These calculated values have been blurred a little, so none is exact.

For the titanium–vacancy pair moving on the tin sublattice in rutile SnO₂ (P4₂/mnm, #136, 4- charge state), the E_mig along [0 0 1] expected from approximate hybrid DFT (HSE06) is 3.0 eV.
Within approximate DFT (r2SCAN), the migration barrier in all three dimensions for As migration by the interstitial mechanism in Sc2O3 (Ia-3, bixbyite, charge +5) (remark: r2SCAN's barrier changed by -0.57 eV from the smaller supercell to the larger, so it may not be converged in the cell's size) comes to 1.9 eV.
Note that the approximate r2SCAN with HSE06 band edges n-type Schottky barrier height for Zr2Si on Si(110), with segregated La (remark: this method failed its lab check) is about -0.3 eV.
If approximate DFT (r2SCAN) is used for a Sc_{Hf}-Si_{Hf} pair in ordered Hf₀.₅Zr₀.₅O₂ (Pc, #7, long-range-ordered alloy), the resulting acceptor level (0/-) above Ev is 0.7 eV.
Note on the interface of Si₀.₇₅Ge₀.₁₅₆₂₅Sn₀.₀₉₃₇₅ with Ge, coherently strained to (001)-oriented Si₀.₃₄₃₇₅Ge₀.₆₅₆₂₅: conduction band step from Si₀.₇₅Ge₀.₁₅₆₂₅Sn₀.₀₉₃₇₅ to Ge with approximate HSE06 with spin–orbit coupling is 0.56 eV.
For cubic InAs (110) with a monoclinic ZrS₃ (001) overlayer, approximate r2SCAN+rVV10 with HSE06 band edges gives the conduction band step from InAs to ZrS₃ as about 0.22 eV.
In approximate hybrid DFT (HSE06), the metastable acceptor level (0/-) above Ev associated with an Y_{La}-Oᵢ pair in hexagonal La₂O₃ is about 2.57 eV.
Approximate hybrid DFT (HSE06) | Hf on Si's site next to Hf on Si's site in alpha-quartz SiO2 (P3221) | binding energy (isolated defects minus complex) for neutral pair from neutral constituents | -0.45 eV
Applied to substitutional Pb on Ge or Si sites at the Si₀.₅Ge₀.₅/Si(111) interface (1.95 x 10^14 cm^-2) (remark: the alloy is an ordered stand-in), approximate DFT (r2SCAN) gives the interfacial segregation energy (Si bulk reference) as 0.01 eV.
We report the approximate DFT (r2SCAN) metastable transition level (3-/4-) above Ev for a C_{Si}-v_{Si} pair in β-Si₃N₄ (remark: C_Si–v_Si(-4) may not be converged; C_Si–v_Si can rearrange into a lower defect) as about 2.76 eV.
We consider F-43m InSb(110) on Cmce P(010), for which the approximate r2SCAN+rVV10 with HSE06 band edges conduction band step from P to InSb is -0.7 eV.
In the approximate hybrid DFT (HSE06) description of migration of the palladium interstitial in rhombohedral YOF (R3̄m, #166, 2+ charge state) (remark: In r2SCAN the search met a form with two or more host atoms on other elements' sites, 2.6 eV under the path's top; The r2SCAN search in 96 sites also met a path whose top is at only about 2.2 eV), the energy barrier for migration within the (0 0 1) plane is about 2.91 eV.
For a system consisting of tetragonal BiOI (001) with a trigonal SrMg₂N₂ (101̄1) overlayer, the approximate r2SCAN+rVV10 with HSE06 band edges valence band step from BiOI to SrMg₂N₂ is 1.56 eV.
This section concerns monoclinic Nb₂O₅ (001) with a hexagonal BN (0001) overlayer, whose conduction band step from Nb₂O₅ to BN in approximate r2SCAN+rVV10 with HSE06 band edges is about 4.2 eV.
For the B-doped a-Ni₀.₅₀Si₀.₅₀/Si contact (sample 1, dopant on Si site 1 in plane 3, with 4 Si neighbors), we find the approximate HSE06 with spin–orbit coupling shift in the Schottky barrier for electrons to be 0.5 eV.
In the case of B on Ga's site next to Li on Ga's site in wurtzite GaN (P63mc) (remark: the host may rearrange around B_Ga–Li_Ga(+1)), the donor level (+/0) above Ev from approximate hybrid DFT (HSE06) is 1.01 eV.
